Neural-network predictions for possibly hypothetical materials (not simulated directly)

ML-r2SCAN meta-GGA run on Cu7Co6ScO14 (space group R-3), (01-12) surface finished: azimuthally averaged tensile surface stress = 0.73 N/m
ML-r2SCAN meta-GGA run on Rb2HfSi3O9 (space group P63/m) finished: vibrational Helmholtz energy A_vib at 200 K = 67.7 meV/atom